Properties predicted by machine learning for materials that may not exist

ML-DFT-r2SCAN run on orthorhombic BaIn2O4 in Pnma, No. 62 finished: phonon free energy Fph(50 K) = 52.2 meV/atom
ML-DFT-r2SCAN run on rhombohedral La2Ir7 in R-3m, No. 166 finished: phonon free energy Fph(50 K) = 20.2 meV/atom
ML-r2SCAN+U run on orthorhombic ZnScCrO4 in Imma, No. 74 finished: phonon free energy Fph(50 K) = 70.0 meV/atom
ML-DFT-r2SCAN run on rhombohedral PtCo3 in R-3m, No. 166 finished: phonon free energy Fph(50 K) = 33.8 meV/atom
ML-r2SCAN+rVV10 run on monoclinic Ba2SiTe2S2 in P21/m, No. 11 finished: phonon free energy Fph(50 K) = 29.5 meV/atom
ML-DFT-r2SCAN run on Mn7Al7Ge6Pb6O32 in I-43d finished: phonon free energy Fph(50 K) = 67.0 meV/atom
ML-r2SCAN+rVV10 run on CaAgNbS4 in Cmcm finished: phonon free energy Fph(50 K) = 34.7 meV/atom
ML-DFT-r2SCAN run on tetragonal Pd2Pt2GaIn in I-42d, No. 122 finished: phonon free energy Fph(50 K) = 22.9 meV/atom